Estimates, from a fitted model

Columns: ML-estimated low-frequency dielectric constant; ML-estimated bulk modulus [GPa]; ML-estimated Young's modulus [gigapascals]
SrHfZr3N6 = 42 178 291
Eu2ZnSi3O10 = 9 128 142
BeVSiO4(OH) = 7.8 122 181
MgH4SeO6 = 5.7 35.1 55
Be2BHS4 = 6.5 60 94
ErCuO3 = 14 147 173
EuTi4Cu3O12 = 110 215 264
GdIn3P4 = 16 72 81